Learned estimates of DFT results for possibly hypothetical materials (not simulated directly)

Q: What does ML-r2SCAN with HSE06 band edges give for Nb_Zn in ZnSr4O5 in No. 62 (remark: further charges may be stable)?
A: The (0/-) level relative to the valence band maximum is 4.02 eV.

Q: What does ML-r2SCAN+rVV10 with HSE06 band edges give for Ag on Cd's site in AgCd2AlSe4 in I-42m (remark: further charges may be stable)?
A: The (0/-) level relative to the valence band maximum is 0.58 eV.